Estimated by a model fitted to DFT

Q: What does ML-HSE06 give for a Mg atom occupying a Si site next to a Cr_i interstitial in beta-Si3N4 (P63/m)?
A: The complex binding energy, Mg_Si(-1) + Cr_i(+2) → Mg_Si–Cr_i(+1) is 2.78 eV.

Task: estimate the ML-predicted HSE06 result for C on O's site next to interstitial Fe in wurtzite ZnO (P63mc).
Answer: reaction energy gain for C_O(-1) + Fe_i(+1) → C_O–Fe_i(0) 1.62 eV

Q: What does ML-predicted HSE06 give for Cu substituting for Ge beside C substituting for O in rutile GeO2 (P42/mnm)?
A: The association energy for C_O(+4) + Cu_Ge(-1) → C_O–Cu_Ge(+3) is 5.38 eV.

Q: What does surrogate HSE06 give for F on O's site next to interstitial C in α-quartz SiO2 (P3221)?
A: The pair binding energy for a Fermi level at the valence band's top is -1.68 eV.

Q: What does estimated HSE06 give for the first-neighbour pair formed by a single Cu interstitial and the Hf_Si substitutional defect in orthorhombic Si2N2O?
A: The energy lowering upon pairing, Hf_Si(0) + Cu_i(+2) → Hf_Si–Cu_i(+2) is 0.36 eV.

Task: estimate the ML-predicted r2SCAN result for interstitial arsenic diffusion in HfO2 (P21/c) (monoclinic, charge +1).
Answer: migration barrier 2.77 eV

Task: estimate the ML-estimated HSE06 result for the Y_Al-Zn_Al pair in wurtzite AlN (P63mc) (remark: shallow levels aren't counted).
Answer: transition level above valence band (+1/0) 0.19 eV

Q: What does estimated HSE06 give for Ge(i) [0] in GaN (wurtzite)?
A: The migration enthalpy is 1.25 eV.

Task: estimate the ML-predicted HSE06 result for Ga at a Si site next to Te substituting for C in 4H-SiC.
Answer: neutral binding energy 3.01 eV

Q: What does estimated HSE06 give for a complex of F on the O site and an extra, interstitial O atom in cubic In2O3?
A: The reaction energy gain for F_O(+1) + O_i(+1) → F_O–O_i(+2) is -0.33 eV.

Task: estimate the ML-estimated HSE06 result for Zn replacing a Ga atom beside Se replacing an O atom in beta-Ga2O3 (C2/m).
Answer: neutral-state association energy 1.07 eV

Q: What does surrogate HSE06 give for the 1NN complex of Si at a site normally held by Ga with one N atom in place of a host Sb atom in zinc-blende GaSb?
A: The neutral-state association energy is 0.13 eV.

Q: What does surrogate HSE06 give for the P_Al-V_Al complex in α-Al2O3?
A: The complex binding energy, P_Al(+2) + v_Al(-2) → P_Al–v_Al(0) is 2.44 eV.

Q: What does ML-predicted HSE06 give for interstitial Fe next to interstitial N in monoclinic ZrO2?
A: The binding energy for all-neutral constituents is 2 eV.

Task: estimate the estimated r2SCAN result for migration of interstitial manganese in MgO (Fm-3m) (rock-salt, charge 0).
Answer: rate-limiting migration barrier 0.29 eV

Q: What does ML-estimated HSE06 give for the Fe_B-Ni_B pair in BN (F-43m)?
A: The binding energy for all-neutral constituents is 0.8 eV.